Machine-learning estimates for materials that may not exist (not simulated directly).

ML-r2SCAN run on Bi2SeS (R-3m) finished: Debye velocity = 1.47 km/s
ML-r2SCAN+rVV10 shifted to the HSE06 gap run on triclinic C14H15O22S4Gd3 (P-1, triclinic) finished: E_onset (direct absorption, α = 10/μm) = 5.68 eV